Surrogate-model predictions

{"formula": "HfZrO4", "sg": "Pc", "case": "H_i interstitial beside Mn at a Hf site, an ordered alloy", "xc": "surrogate HSE06", "remark": "shallow levels aren't counted", "transition level for -1/-2 relative to the VBM [eV]": 4.38}